Rough figures, taken from calculations and perturbed at random.

For Si-site Al at the junction of amorphous Ti0.50(Si,Ge)0.50 with Si0.5Ge0.5 (wide sample no. 3, plane 3, site no. 1, local environment: 1 Ge, 3 Si), the approximate HSE06 (Ansatz, unrelaxed) ΔΦ_Bn is 0.3 eV.
The metastable E_c − ε(+/0) that approximate DFT-HSE06 assigns to a complex of a niobium-on-zirconium substitution and an oxygen interstitial (Nb_Zr–O_i) in monoclinic zirconium oxide (P21/c, #14) (remark: Nb_Zr–O_i(+1) is lower with its parts further apart) is about 2.73 eV.
Turning to TiSi2-type RuAl2(101) on tetragonal AgAlS2(110), the approximate r2SCAN+rVV10 with HSE06 band edges conduction band lineup (RuAl2 measured from AgAlS2) amounts to -0.23 eV.
The entry for substitutional P on Si site 8 of plane 5, with 4 Si nearest neighbors, in wide sample 1 of an amorphous Ti0.50Si0.50 contact to Si records the approximate r2SCAN (Ansatz, on VASP's structure) energy of segregation from the bulk as -0.46 eV.
For the p-type barrier height for LaIr2 on a CdTe(001) substrate (remark: this method failed its lab check), the approximate r2SCAN with HSE06 band edges value is about 0.61 eV.
Q: What is the approximate DFT-HSE06 pair binding energy for neutral pair from neutral constituents (energy cost of separating the pair) for a complex of a gallium-on-aluminum substitution and a nitrogen vacancy defect (GaAl–VN) in w-aluminium nitride? A: 0.7 eV.
